Predictions of a model fitted to DFT for possibly hypothetical materials (not first-principles results):

ML-DFT-r2SCAN gives ScAl2B28 in P1, No. 1 a largest gap in the vibrational density of states (VDOS) of 15 cm^-1.
ML-DFT-HSE06 gives a gallium atom occupying a germanium lattice site in Al2Ge2O7 in C2/c, No. 15 (remark: further charges may be stable) a charge-state transition level (0/1-) under the CBM of 4.14 eV.
ML-DFT-r2SCAN predicts that PdNi2RhC in P4/mmm, No. 123 has a fraction of daylight transmitted by a 10-nm-thick film of 24.3 %.
ML-DFT-r2SCAN gives SrZrPt2 in P4/mmm, No. 123 an A^U of 0.254.